According to ML-r²SCAN, amorphous O82Pt14Al4 (remark: a learned potential made the glass) has a mass density of 5.59 g/cm3. At the ML-r2SCAN+rVV10 level, a-Se39Ge32As21In8 (remark: a learned potential made the glass) shows a mass density of 4.96 g/cm3.